Rough figures, taken from calculations and perturbed at random

α-Al2O3 (space group R-3c), nearest-neighbour pair of Zn on the Al sublattice and one Ge atom in place of a host Al atom
functional: approximate HSE06
defect-pair binding energy for Ge_Al(+1) + Zn_Al(-1) → Ge_Al–Zn_Al(0): 0.53 eV

Hf0.5Zr0.5O2 in hafnia's polar orthorhombic form, with Hf and Zr in alternate (001) planes, complex of N at a site normally held by O and C on the O sublattice at nearest-neighbour separation
functional: approximate HSE06
remark: a level of C_O–N_O may be missing
+1/0 ionization level above the VBM: 3.49 eV

diamond cubic Si, complex of the B_Si substitutional defect and one C atom in an interstitial position at nearest-neighbour separation
functional: approximate HSE06
Fermi-level-dependent binding energy at mid-gap: 1.78 eV